Estimates for ideal, clean interfaces

Fe2B(001) on Nb3Si(100)
functional: ML-r²SCAN+rVV10
W_sep: 4.56 J m-2